glassy As₀.₁₅Te₀.₈₅ was studied in ML-r2SCAN+rVV10 (remark: a learned potential made the glass), where its E equals 18.8 GPa.
amorphous Si52B31La17 oxynitride with 42% N was studied in ML-r2SCAN+rVV10 (remark: a learned potential made the glass), where its E equals 96 GPa.
Within ML-r2SCAN+rVV10, glassy silicon yttrium aluminum oxynitride (Y/(Si+Y+Al) = 0.36, Al/(Si+Y+Al) = 0.1, N/(N+O) = 0.34) (remark: a learned potential made the glass) is found to have an E of 124 GPa.
Within ML-r2SCAN+rVV10, amorphous Si82Ca15Al3 oxide (remark: a learned potential made the glass) is found to have an E of 66 GPa.
Within ML-r2SCAN+rVV10, amorphous Pb46Zr36Nb18 oxide (remark: a learned potential made the glass) is found to have an E of 55 GPa.
Within ML-r2SCAN+rVV10, glassy Ti₀.₇₈Ta₀.₁₄Nb₀.₀₄B₀.₀₄O₂.₀₇ (remark: a learned potential made the glass) is found to have an E of 113 GPa.
melt-quenched amorphous Mo₀.₇₃B₀.₂₇ was studied in ML-r²SCAN (remark: a learned potential made the glass; the modulus is about 15% above a fully relaxed glass's), where its E equals 230 GPa.
Within ML-r2SCAN+rVV10, amorphous Ge61Te39 (remark: a learned potential made the glass) is found to have an E of 39.1 GPa.